titanium vanadium telluride Ti3VTe8 (space group R-3m) by ML-r²SCAN+rVV10 → R(633 nm) 35 %
Fe-Co-Ir compound Fe3CoIr2 (space group P-3m1) by ML-DFT-r2SCAN → plasmonic quality factor −ε_1/ε_2 at 633 nm 0.0
PtS (platinum(II) sulfide) (space group I4/m) by ML-r²SCAN+rVV10 → valence-band hole effective mass within the ab plane 1.0 m0
calcium beryllium boride CaBeB14 (space group Imma) by ML-r²SCAN shifted to the HSE06 gap → long-wavelength refractive-index anisotropy 0.06
Hf on 6H-SiC(0001) by ML-r²SCAN with HSE06 band edges (remark: this method failed a lab check) → Schottky barrier Φ_p 2.1 eV
C2/m Y2Si2O7(110) on Fd-3m MgAl2O4(100) by ML-r²SCAN+rVV10 → interface dipole barrier -1.7 eV
Tl2PaBr6 (space group P21/c) by ML-r²SCAN+rVV10 → vibrational free energy F_vib at T = 50 K 11 meV atom⁻¹
strontium scandium tungsten nitride Sr3ScWN5 (space group P2/c) by ML-DFT-r2SCAN → estimated smallest direct band-gap energy E_g,dir 1.9 eV